Estimates, from a fitted model

At room temperature, Eu$_{5}$Si$_{4}$ has an ML-estimated formation enthalpy of -0.68 eV/atom.
At room temperature, Sb3Ru5 has an ML-estimated formation enthalpy of -0.15 eV/atom.
At room temperature, LuO$_{2}$ has an ML-estimated formation enthalpy of -3.36 eV/atom.
At room temperature, ZnFe$_{2}$I$_{8}$ has an ML-estimated formation enthalpy of -0.44 eV/atom.
At room temperature, K3Li3GaAgTe5 has an ML-estimated formation enthalpy of -0.96 eV/atom.
At room temperature, Na$_{2}$MgF$_{4}$ has an ML-estimated formation enthalpy of -3.42 eV/atom.
At room temperature, Li3AlCl6 has an ML-estimated formation enthalpy of -2.03 eV/atom.
At room temperature, NaGe2 has an ML-estimated formation enthalpy of -0.20 eV/atom.